Machine-learning estimates, not calculations

{"formula": "P63/mmc K3Bi(0001) on R-3m RbTmO2(0001)", "xc": "surrogate r2SCAN+rVV10", "work of separation [J/m²]": 0.6}
{"formula": "AlSb (111)B (F-43m) grown on NaNO3 (0001) (R-3c)", "xc": "surrogate r2SCAN+rVV10", "work of separation [J/m²]": 0.4}
{"formula": "MgAl2Se4 (0001) (R-3m) grown on SrIn2O4 (001) (Pnma)", "xc": "surrogate r2SCAN+rVV10", "work of separation [J/m²]": 0.4}
{"formula": "AlSb (111)A (F-43m) grown on PbSe (111) (Fm-3m)", "xc": "surrogate r2SCAN+rVV10", "work of separation [J/m²]": 1}